These calculated values have been blurred a little, so none is exact.

Next is Se-vacancy-assisted migration of Se-site Cl in bulk 2H-tungsten(IV) selenide (#194, +1 charge state), where approximate r²SCAN puts the upper bound on the migration barrier (in all three dimensions) at 5.1 eV.
The approximate HSE result for the metastable transition level above valence band (0/-1) of the Ga-Al pair (Ga_Zr–Al_Zr) in monoclinic zirconium oxide is 2.3 eV.
Within the approximate r²SCAN approximation, the upper bound on the migration barrier (in all three dimensions) for F_i diffusion in monoclinic zirconium oxide (#14, -1 charge state) (remark: The lowest form's or the saddle's largest moves, in the smaller cell and then in HSE06, add up to over 0.8 Å, so HSE06's value is less sure) takes the value 2.4 eV.
Evaluating the transition level above valence band (+1/-1) for the H-Sn pair (H_i–Sn_Si) in elemental silicon with approximate HSE gives about 0.55 eV.
We consider the vacancy-Nb pair (Va_Mo–Nb_Mo) in 2H-molybdenum(IV) sulfide (#194), for which the approximate HSE binding energy (positive if they attract) (between neutral defects) is about 0.4 eV.
For reference, the approximate r2SCAN+rVV10 with HSE06 band edges valence offset (film less substrate) for ZnS(110) [F-43m] covered by InSb(110) [F-43m] is 1.68 eV.
Going by approximate r²SCAN, the free energy of segregation to grain boundaries for calcium in titanium at 500 K should be about -0.63 eV.
